compound  symmetry  theory  result
Cu1 La4 Se1 Te2  #10  ML-r²SCAN+rVV10  interband contribution to ε_2 at 0.75 eV 31
Ca7 Ga13 Pt9 Si3 Sr1 Zn1  #166  ML-r²SCAN  interband contribution to ε_2 at 3 eV 10
C28H12F4Ti4O2S2  #2  ML-r²SCAN with spin–orbit coupling  conduction-band spin splitting 0 meV
As1 La1 Pt2 Sb1  #129  ML-r²SCAN  heat of formation with spin-orbit effects included -1.0 eV per atom